Estimates, from a fitted model

For each compound: ML-estimated band gap E_g [eV]; ML-estimated Young's modulus [GPa]; ML-estimated Debye temperature [K]
GeAs2PbO8: 4.05 102 350
tetragonal Sr₃Ti₁.₈Si₀.₂O₅F₄ [No. 139]: 3.48 130 420
Sn₀.₉₅Ba₀.₀₅S: 1.21 47.4 220
YPO3: 5.69 107 430
AuSi₅Te₈: 0.83 33.8 170
BaHoFO2: 5.84 147 360
EuLa₂Se₄: 1.44 76 220
AgTaS₂O₇: 3.62 71 310
Cd₀.₀₆Pb₀.₉₄I₂: 2.45 18.5 100
Cs3Zr2P5S17.46Te0.54: 2.48 26.2 200
Al₀.₆₄In₀.₁₃Ga₀.₂₃N₀.₃₃As₀.₆₇: 1.56 124 400
Na₀.₁₇Ti₀.₈₃O₂: 3.17 151 560
NaP15: 1.60 40.0 320
Hg₂.₇Cu₀.₃Bi₂S₂Cl₈: 2.59 26.5 140
F: 6.13 8.9 160
Eu₄NaBO₈: 3.01 134 370
Dy₂S₀.₉₉Se₀.₀₁O₂: 4.40 176 390
Lu₂SiCl₂: 0.72 56 220
Cd₀.₅Zn₀.₅S₀.₈₇Se₀.₁₃: 2.68 65 260
Cu₃N₀.₉₆Cl₀.₀₄O₀.₃₉₆: 1.67 69 260
cubic Rb₅CuSe₈ [No. 227]: 1.28 21.5 150
IrPb₀.₀₂P₂.₉₈: 0.84 276 460
BaLi₄B₂O₆: 6.37 80 450
CuIn₂RbSe₄: 1.37 36.8 180
CdAlSSb: 1.39 61 240
B2Pb2O7: 2.65 116 340
YbCsGeTe₄: 0.91 22.1 120
AgGa₄AsH₆S₆O₂: 2.63 35.8 250
Cd₃V₃KO₁₁: 2.96 84 360
In₀.₄Al₀.₆Sb: 1.27 66 250
Ga₉Lu₃Yb₂Na₂Se₂₂: 1.95 49.1 200
Sc3Ag3Te11: 0.33 48.6 180